Estimated by a model fitted to DFT

crystal, theory, remark, result
InGaSb₂ (001) (P4̄m2) [zincblende (100)]/LiOH (001) (P4/nmm), ML-estimated r2SCAN+rVV10, -, ideal work of separation (W_sep) 0.36 J/m^2
P6222 NbGe2(0001) on R-3c NaNO3(0001), ML-estimated r2SCAN+rVV10, this method failed a lab check: work of separation, ideal work of separation (W_sep) 1.67 J/m^2
YSi (010) (Cmcm)/AuSn₄ (001) (Ccce), ML-estimated r2SCAN+rVV10, -, ideal work of separation (W_sep) 1.57 J/m^2
R-3m B(01-12) on I-42m Ag2BaGeS4(001), ML-estimated r2SCAN+rVV10, -, ideal work of separation (W_sep) 2.63 J/m^2
V₂C (010) (Pbcn)/La (0001) (P6₃/mmc), ML-estimated r2SCAN+rVV10, -, ideal work of separation (W_sep) 3.29 J/m^2
Ru (0001) (P6₃/mmc)/Co₂MnSn (100) (Fm3̄m), ML-estimated r2SCAN+rVV10, -, ideal work of separation (W_sep) 4.66 J/m^2
RbDyO₂ (101̄4) (R3̄m)/WS₂ (0001) (P6₃/mmc), ML-estimated r2SCAN+rVV10, -, ideal work of separation (W_sep) 0.42 J/m^2
YSi₂ (001) (I4₁/amd)/La₂O₂Te (101) (I4/mmm), ML-estimated r2SCAN+rVV10, this method failed a lab check: work of separation, ideal work of separation (W_sep) 0.69 J/m^2
La₂BiO₂ (101) (I4/mmm)/Pd (110) (Fm3̄m), ML-estimated r2SCAN+rVV10, -, ideal work of separation (W_sep) 2.74 J/m^2
Fm-3m ThGe(100) on Cmcm NbB(010), ML-estimated r2SCAN+rVV10, -, ideal work of separation (W_sep) 3.03 J/m^2
Fe (110) coating on MoO₃ (100) (molybdite type), ML-estimated r2SCAN+rVV10, this method failed a lab check: a work of adhesion's change between two substrates, separation work 1.68 J/m^2
TiIr₃ (100) (Pm3̄m)/Ni₃S₂ (011̄2) (R32), ML-estimated r2SCAN+rVV10, -, ideal work of separation (W_sep) 3.83 J/m^2
LuIr₂ (100) (Fd3̄m)/PrPt₂ (100) (Fd3̄m), ML-estimated r2SCAN+rVV10, -, ideal work of separation (W_sep) 4.79 J/m^2
P6/mmm NbB2(0001) on Im-3m Li(111), ML-estimated r2SCAN+rVV10, -, ideal work of separation (W_sep) 3.46 J/m^2
TaN (101̄0) (P6̄m2)/AlNbO₄ (001) (C2/m), ML-estimated r2SCAN+rVV10, this method failed a lab check: work of separation, ideal work of separation (W_sep) 0.63 J/m^2
F-43m GaP(111)A on P41212 TeO2(110), ML-estimated r2SCAN+rVV10, -, ideal work of separation (W_sep) 1.07 J/m^2
YB₂ (112̄0) (P6/mmm)/Ta₃S₂ (010) (Aem2), ML-estimated r2SCAN+rVV10, -, ideal work of separation (W_sep) 1.47 J/m^2
Co₂FeAl (100) (Fm3̄m)/RbF (100) (Fm3̄m), ML-estimated r2SCAN+rVV10, this method failed a lab check: work of separation, ideal work of separation (W_sep) 0.36 J/m^2
Pt (100) (Fm3̄m)/CaSnO₃ (010) (Pnma), ML-estimated r2SCAN+rVV10, this method failed a lab check: work of separation, ideal work of separation (W_sep) 2.12 J/m^2
P21212 Pd7Se4(010) on F-43m TiPtGe(110), ML-estimated r2SCAN+rVV10, this method failed a lab check: work of separation, ideal work of separation (W_sep) 2.81 J/m^2
TiN (100) (Fm3̄m)/MnAs (101̄1) (P6₃/mmc), ML-estimated r2SCAN+rVV10, -, ideal work of separation (W_sep) 1.32 J/m^2
Fm-3m Au(110) on R-3 SbI3(10-11), ML-estimated r2SCAN+rVV10, this method failed a lab check: work of separation, ideal work of separation (W_sep) 0.87 J/m^2
NbB (001) (Cmcm)/TiSi₂ (001) (Cmcm), ML-estimated r2SCAN+rVV10, -, ideal work of separation (W_sep) 3.28 J/m^2
CdZnTe₂ (112) (P4̄m2) [zincblende (110)]/ZrO₂ (110) (Fm3̄m), ML-estimated r2SCAN+rVV10, -, ideal work of separation (W_sep) 0.77 J/m^2